Within ML-r2SCAN+rVV10, a film of Sc (0001) on rock salt-type TaN (001) (remark: this method failed a lab check) is found to have an interface separation energy of 3.44 J m⁻².
Within ML-HSE, FrMnNaO2 (Cccm) is found to have an electronic part of the relative permittivity (ε_el) of 3.54.
Within ML-r2SCAN+rVV10 with HSE06 band edges, BaMoO4 (101) [I41/a] grown on Sb2Te3 (0001) [R-3m] is found to have a VBO (BaMoO4 − Sb2Te3) of -2.24 eV.
Within ML-r²SCAN, zinc iodate (P21) (temp. 300 K) is found to have a κ_L (isotopically pure) of 1.67 W/m·K.
Ge/Si0.78125Ge0.21875 on GaAs(001) was studied in ML-HSE06+SOC (remark: this method failed a lab check), where its CBO (Si0.78125Ge0.21875 − Ge) equals -0.54 eV.
Within ML-r²SCAN, Ca2O5Y2 (Cm) (remark: without LO-TO splitting) is found to have a top zone-centre optical mode of 578 1/cm.
NaCuZrS3 (Cmcm) was studied in ML-r2SCAN+rVV10, where its m_e* equals 0.87 m₀.
Within ML-r²SCAN, the (10-2) surface of Cs4Tl2Ti2O7 (P21/c) is found to have an ionization potential of 3.70 eV.
B2CTa2 (P63/mmc) was studied in ML-r²SCAN, where its room-temperature resistivity equals 13.5 μΩ-cm.
Cl2OSi (Pna21) was studied in ML-HSE, where its estimated electronic band gap equals 7.38 eV.
amorphous Al0.58Zr0.42OxNy (N/(N+O) = 0.08) was studied in ML-r2SCAN+rVV10 (remark: a learned potential made the glass), where its dens. equals 4.31 g/cm^3.
Ca15Ga6NbSc2Si5 (P-3m1) was studied in ML-GGA-PBEsol, where its modulus of rigidity equals 26.9 GPa.
the crystalline Pt3Nb/a-ZrO2 interface was studied in ML-r²SCAN (remark: a learned potential made the glass), where its unrelaxed work of adhesion equals 3.10 J m⁻².
AtBr11Sr3Zr2 (Immm) was studied in ML-HSE, where its estimated electronic band gap equals 1.34 eV.
Within ML-r²SCAN, Cs2GeP3S12Tl2 (Pmmn) is found to have a r2SCAN high-frequency relative permittivity of 4.58.
Within ML-r²SCAN, the (10-10) face of AlB2-type uranium diboride is found to have a vacuum work function of 2.62 eV.
The (001) face of CoGdRe (Imma) was studied in ML-r²SCAN, where its surface energy σ equals 1.94 J m⁻².
1L-MoSSe (Se side down) supported on Fe (110) was studied in ML-r2SCAN+rVV10 with HSE06 band edges (remark: this method failed a lab check), where its electron Schottky barrier equals 0.91 eV.
Within ML-r2SCAN+rVV10 with HSE06 band edges, a TiN (100) [Fm-3m] contact on BaSi2O5 (100) [Pnma] (remark: this method failed a lab check) is found to have an electron Schottky barrier of 1.79 eV.
Within ML-r²SCAN, GeRh5Sn6 (C2/c) is found to have a formation energy from the elements of -0.43 eV per atom.
the junction between In0.3125Ga0.6875As0.75P0.25 and Al0.9375Ga0.0625As0.25P0.75, strained to GaAs (001) was studied in ML-HSE06+SOC (remark: this method failed a lab check), where its VBO (In0.3125Ga0.6875As0.75P0.25 − Al0.9375Ga0.0625As0.25P0.75) equals 0.76 eV.
Within ML-r2SCAN+U, phosphoric anhydride (Cc) is found to have an electronic part of the relative permittivity (ε_el) of 2.51.
AgCdNaSe2 (P2/m) was studied in ML-r2SCAN+rVV10, where its m_h* equals 0.65 m₀.
Ag2FeKO8V2 (P-3) was studied in ML-r2SCAN+U and HSE06, where its static dielectric constant ε_0 equals 13.1.